Estimates only: a machine-learned model predicted what each named method would give, and no value below is a calculation or measurement. Some random noise has been added.

The ML-estimated r2SCAN meta-GGA result for the interfacial segregation energy of Zn on a host lattice site at the interface of Si (100) with an overlayer of Ta2C (relaxed from COD 8101059) (remark: an idealized interface) is -2.0 eV.
If ML-estimated r2SCAN meta-GGA is used for a substitutional Ge atom at the interface of Na (bcc) on Si (100) (remark: an idealized interface), the resulting dopant segregation energy (positive if the dopant prefers the semiconductor interior to every interface site) is -0.3 eV.
For a single Be atom replacing Si at the interface between Ti2Ga3 and Si (111) (remark: an idealized interface), the best-site segregation energy expected from ML-estimated r2SCAN meta-GGA is -2.0 eV.
Within the ML-estimated r2SCAN meta-GGA approximation, the segregation energy for the Hf3Ge2/Si (100) heterointerface hosting Ge occupying one Si site (remark: an idealized interface) takes the value -0.17 eV.
For the dopant segregation energy of interstitial Ti at the plane of contact between LaSe and Si (111) (remark: an idealized interface), ML-estimated r2SCAN meta-GGA yields about -1.6 eV.
If ML-estimated r2SCAN meta-GGA is used for a single Li interstitial at the plane of contact between Ti2Cu3 and Si (110) (remark: an idealized interface), the resulting interface segregation energy (lowest-energy interface site minus semiconductor bulk site) is -0.3 eV.
ML-estimated r2SCAN meta-GGA puts the interface segregation energy (referenced to the dopant inside the semiconductor, negative if the best interface site attracts it) for one C atom in an interstitial position at the plane of contact between Rh2Si and Si (110) (remark: an idealized interface) at -1.6 eV.
The best-site segregation energy (interface minus semiconductor interior) that ML-estimated r2SCAN meta-GGA assigns to the Pd_i defect where Mo3Si meets Ge (100) (remark: an idealized interface) is -2.1 eV.
Note that the ML-estimated r2SCAN meta-GGA segregation energy (final minus initial energy as the dopant leaves the semiconductor interior for the best interface site) for the ScSi (CrB type)/Si (111) interface with one B atom in an interstitial position (remark: an idealized interface) is about -3.5 eV.
Here the segregation energy (energy change on moving the dopant from inside the semiconductor to its most stable interface site) for substitutional Ge at the interface of TiIr3 on Si (100) (remark: an idealized interface) is given by ML-estimated r2SCAN meta-GGA as 0.1 eV.
With ML-estimated r2SCAN meta-GGA, the interfacial segregation energy (energy at the preferred interface site, taking the semiconductor interior as zero) for In occupying one Ge site in the interfacial region of Co/Ge (110) (remark: an idealized interface) is -1.5 eV.
The ML-estimated r2SCAN meta-GGA number for the minimum segregation energy (interface minus semiconductor interior, at the most favourable site) of the V3Ge (relaxed from COD 1538974)/Si (100) interface with interstitial W (remark: an idealized interface) is -2.98 eV.
For the segregation energy per dopant atom of interstitial Sc at the a-Sc0.9Al0.1O1.5/Si (100) interface (remark: an idealized interface; a learned potential made the glass), ML-estimated r2SCAN meta-GGA yields about -2.8 eV.
The ML-estimated r2SCAN meta-GGA energy of segregation (dopant at the optimal interface site minus dopant in the semiconductor) for As on a host lattice site at the interface between HfGe2 (C49) and Si (100) (remark: an idealized interface) is -0.76 eV.
